Values estimated by a neural network.

amorphous Ti86Al14 oxide by ML-r2SCAN (remark: a learned potential made the glass) → static dielectric constant 27.5
interface between Ba(110) and Hf-terminated orthorhombic perovskite-structured SrHfO3(010) by ML-r²SCAN+rVV10 with HSE06 band edges → electron barrier 0.69 eV
ScNi on InGaP2(001) by ML-r²SCAN with HSE06 band edges (remark: this method failed a lab check) → electron barrier 0.52 eV
orthorhombic NaPtAsS2 (Cmc2_1) by ML-HSE06 → electronic permittivity 8.5
Pnma BaH2(100) on P63/mmc Co(10-10) by ML-r²SCAN+rVV10 (remark: this method failed a lab check) → work of separation 2.11 J/m²
NaInSe2(10-14) [R-3m]/MgTa2O6(100) [P4_2/mnm] interface by ML-r²SCAN+rVV10 with HSE06 band edges → valence offset (film less substrate) 2.64 eV
WV3S6 (P63/mcm), S migration by the vacancy mechanism, path: the easiest by ML-r²SCAN on a learned potential's paths → migration barrier 2.09 eV
monoclinic GeSiB2P4O13 (P2_1) by ML-HSE06 (remark: without LO-TO splitting) → highest zone-center phonon frequency 1463 cm⁻¹
tetragonal ZnIn2SiP4 (I-42m) by ML-HSE06 → predicted band gap 2.14 eV
NbAl3 on AlN(000-1) by ML-r²SCAN with HSE06 band edges (remark: this method failed a lab check) → electron barrier 1.71 eV
Y on O-terminated diamond(001) by ML-r²SCAN with HSE06 band edges (remark: this method failed a lab check) → electron barrier 4.01 eV
monolayer GeSe/Nb(110) interface by ML-r²SCAN+rVV10 with HSE06 band edges (remark: this method failed a lab check) → electron barrier 0.99 eV